crystal	symmetry	case	theory	ionization potential [eV]
ZnSiP2 (zinc silicon phosphide)	Pna21	(100) surface	ML-r²SCAN	5.57
KAcNb2O7(110) surface	P4122	-	ML-GGA-PBEsol	5.31
Cs4BeSb2	R-3m	(0001) surface	ML-r²SCAN+rVV10	2.18
YSb2O5N(310) surface	Pna21	-	ML-r²SCAN	5.71
Ra2AmF8(001) surface	C2/m	-	ML-r²SCAN	6.69
AgZn2GaSe4(100) surface	P42/m	-	ML-r²SCAN+rVV10	5.88
ZnS (zinc sulfide)	Cmcm	(001) surface	ML-r²SCAN	6.05
LiAsSe2	I41/amd	(100) surface	ML-r²SCAN+rVV10	5.00